{"compound": "Cu1 Ga1 Ti1 (20-23)", "space_group": "P-6m2", "method": "ML-r²SCAN", "surface energy γ [J m-2]": 1.90}
{"compound": "InLa2Te4", "space_group": "C2/m", "system": "(001) surface", "method": "ML-r2SCAN+rVV10", "surface energy γ [J m-2]": 0.28}